{"formula": "Fm-3m Ar(110) on R-3m LaCuO2(01-12)", "xc": "ML-r2SCAN+rVV10 with HSE06 band edges", "band offset VBM(Ar) − VBM(LaCuO2) [eV]": -5.8}